Machine-learning estimates for materials that may not exist (not simulated directly):

1. Pnma Pd3B(001) on Fm-3m BaS(100), fit 2: ML-r²SCAN+rVV10 with HSE06 band edges (remark: this method failed a lab check) barrier height Φ_Bn 0.90 eV
2. trigonal Ag2F(01-11)/rhombohedral MoS2(0001) interface: ML-r²SCAN+rVV10 with HSE06 band edges (remark: this method failed a lab check) barrier height Φ_Bn 0.34 eV
3. cubic Ir(111)/orthorhombic Sr2PdO3(001) interface: ML-r²SCAN+rVV10 with HSE06 band edges (remark: this method failed a lab check) barrier height Φ_Bn 1.06 eV
4. cubic Mo3Ga(110)/orthorhombic YCrO3(001) interface: ML-r²SCAN+rVV10 with HSE06 band edges (remark: this method failed a lab check) barrier height Φ_Bn 1.93 eV
5. Pm-3m HfIr3(110) on 6H SiC(0001)B: ML-r²SCAN+rVV10 with HSE06 band edges (remark: this method failed a lab check) barrier height Φ_Bn 1.08 eV
6. cubic PdSb2(100)/cubic BaZrO3(100) interface: ML-r²SCAN+rVV10 with HSE06 band edges (remark: this method failed a lab check) barrier height Φ_Bn 1.94 eV
7. cubic Ag(110)/cubic BaZrO3(100) interface: ML-r²SCAN+rVV10 with HSE06 band edges (remark: this method failed a lab check) barrier height Φ_Bn 1.31 eV
8. rhombohedral MoB2(10-14)/HfO2(011) (Pbca) interface: ML-r²SCAN+rVV10 with HSE06 band edges (remark: this method failed a lab check) barrier height Φ_Bn 2.13 eV
9. Fd-3m Pd13Te3(100) on P-43m Cu3NbSe4(100): ML-r²SCAN+rVV10 with HSE06 band edges (remark: this method failed a lab check) barrier height Φ_Bn 0.89 eV
10. TaN(10-10) (P-6m2)/tetragonal MgF2(100) interface: ML-r²SCAN+rVV10 with HSE06 band edges (remark: this method failed a lab check) barrier height Φ_Bn 3.80 eV
11. cubic PrMg2(111)/tetragonal SnO(001) interface: ML-r²SCAN+rVV10 with HSE06 band edges (remark: this method failed a lab check; 4f levels left out) barrier height Φ_Bn -0.19 eV
12. orthorhombic HfGe2(010)/hexagonal KSnAs(10-10) interface: ML-r²SCAN+rVV10 with HSE06 band edges (remark: this method failed a lab check) barrier height Φ_Bn 0.88 eV